1. Ni-Ga-Al compound NiGa₂Al₆ (P-62m), neutral Al vacancy, Al-rich regime: ML-r²SCAN formation energy 0.5 eV
2. Hf₅Ga₃Br (hafnium gallium bromide) (P6₃/mcm), neutral Ga vacancy, Ga-rich regime: ML-r²SCAN formation energy 3.2 eV
3. Ba₃GaAlGe₂ (barium gallium aluminum germanide) (Imm2), neutral Ge vacancy, Ge-rich regime: ML-r²SCAN formation energy 2.3 eV
4. Mg2Mo3Si4 (P21/c), neutral Mg vacancy, Mg-rich: ML-r²SCAN formation energy 1.6 eV